Machine-learning estimates, not calculations

crystal	space group	system	method	remark	result
polar orthorhombic HfO2	-	Sn_Hf-Ta_Hf complex	surrogate HSE06	-	equilibrium binding energy at the conduction band's bottom -0.97 eV
wurtzite AlN	-	Si-on-Al substitution adjacent to Zn at a site normally held by Al	estimated HSE06	-	reaction energy gain for Si_Al(+1) + Zn_Al(-1) → Si_Al–Zn_Al(0) 0.64 eV
bixbyite Y2O3	-	Al on Y's site next to interstitial Be	ML-estimated HSE06	shallow levels aren't counted	transition level below conduction band (-1/-2) 0.08 eV
cubic diamond (C)	-	substitutional vanadium complexed with chlorine at an interstitial site	ML-predicted HSE	-	binding energy (neutral defects, > 0 is attractive) 2.38 eV
α-quartz SiO2	-	Al on Si's site next to interstitial Li	ML-estimated HSE06	-	binding energy evaluated at mid-gap 1.28 eV
monoclinic ZrO2	-	Lu_Zr-V_Zr complex	ML-estimated HSE06	shallow levels aren't counted	location of ε(-3/-5) above the valence band edge 2.27 eV
cubic BN	#216	pair made of a Ca-on-B substitution and vanadium in an interstitial position	ML-predicted HSE	-	association energy for (Ca_B-vanadium_i)^{×} from Ca_B′ + vanadium_i^{•} (isolated defects minus complex) 1.77 eV
4H-SiC	-	F at a site normally held by C adjacent to a single F atom replacing C	ML-estimated HSE06	shallow levels aren't counted	ε(+2/0) referenced to the valence band edge 2.15 eV
β-Ga2O3	-	F_O-F_i complex	ML-HSE06	-	binding energy (positive if they attract) (F_O(+1) + F_i(-1) → F_O–F_i(0)) 1.17 eV
anatase TiO2	I41/amd	Br_O-V_O complex	estimated HSE06	-	complex binding energy, Br_O(+3) + v_O(+2) → Br_O–v_O(+5) -0.14 eV
HfZrO4	Pc	Hf vacancy next to a Cu atom at an interstitial site, an ordered alloy	surrogate HSE06	shallow levels aren't counted	+2/+1 level, VBM-referenced 0.9 eV
diamond cubic Si	Fd-3m	C on Si's site next to interstitial vanadium (V, which isn't a vacancy)	ML-HSE06 hybrid DFT	-	association energy (neutral defects, isolated defects minus complex) 0.26 eV
crystalline InGaZnO4, with Ga and Zn ordered in rows	-	nearest-neighbor pair of a V_In vacancy and sulfur on the oxygen site	surrogate HSE06	-	Fermi-level-dependent binding energy at the conduction band's bottom 0.86 eV
cubic Sc2O3	Ia-3	Ca_Sc substitution paired with Mg in place of one Sc atom	surrogate HSE06	-	binding energy (positive if they attract) (Ca_Sc(0) + Mg_Sc(0) → Ca_Sc–Mg_Sc(0)) 0.9 eV
β-Si3N4	-	nearest-neighbor pair of P replacing a N atom and a Ga_N substitution	estimated HSE06	shallow levels aren't counted	ε(0/-1) referenced to the valence band edge 4.11 eV
quartz-type GeO2	-	W on the Ge sublattice paired with C at a site normally held by O at nearest-neighbour distance	surrogate HSE06	shallow levels aren't counted	thermodynamic +1/0 level above the valence band 3.29 eV
bixbyite In2O3	Ia-3	Fe on In's site next to I on O's site	ML-estimated HSE06	-	binding energy (positive if they attract) (Fe_In(0) + I_O(+3) → Fe_In–I_O(+3)) 0.72 eV
Si2N2O	Cmc21	Sc substituting for Si next to an extra, interstitial Na atom	estimated HSE06	shallow levels aren't counted	ε(0/-2) − E_V 5.91 eV
wurtzite GaN	-	one Li atom in an interstitial position paired with the Be interstitial at nearest-neighbour distance	ML-predicted HSE06	-	binding energy (positive if they attract) (Be_i(+2) + Li_i(+1) + 2 e⁻ → Be_i–Li_i(+1)) -0.13 eV
HfSiO4	I41/amd	P migration by the interstitial mechanism, zircon-type, charge +1	ML-r2SCAN	-	migration energy 1.17 eV
zinc-blende ZnSe	-	interstitially diffusing Zr in charge state 0	ML-estimated r2SCAN	-	migration barrier 1.26 eV
SiGe	F-43m	interstitial Ni atoms carrying total charge +1, ordered zinc-blende	ML-r2SCAN	-	rate-limiting migration barrier 0.31 eV
germanium	-	nearest-neighbour configuration of an interstitial C atom and Li at an interstitial site	ML-predicted HSE06	-	binding energy (positive if they attract) (between neutral defects) 1.03 eV
wurtzite ZnO	-	one B atom in place of a host Zn atom with As occupying one O site as its nearest neighbour	ML-estimated HSE06	-	binding energy (positive if they attract) (As_O(0) + B_Zn(+1) → As_O–B_Zn(+1)) 1.11 eV
2H-MoS2	P63/mmc	complex of a molybdenum interstitial and an extra, interstitial nickel atom	surrogate HSE06	-	neutral binding energy 0.41 eV
TiSi2	Fddd	Bi_Si–V_Si complex, C54	surrogate r2SCAN	-	long-range migration barrier 1.44 eV
zinc-blende InP	-	Se on P's site next to interstitial Cr	ML-estimated HSE06	shallow levels aren't counted	transition level above valence band (+3/+2) 0.03 eV
zircon, ZrSiO4	-	nearest-neighbour pair of the Sc-on-Zr substitution and Nb at a site normally held by Si	surrogate HSE06	-	binding energy for Nb_Si(+1) + Sc_Zr(-1) → Nb_Si–Sc_Zr(0) 0.49 eV
tetragonal rutile SnO2	-	complex formed by interstitial Na and interstitial vanadium	ML-predicted HSE06	shallow levels aren't counted	transition level above valence band (+3/+2) 2.01 eV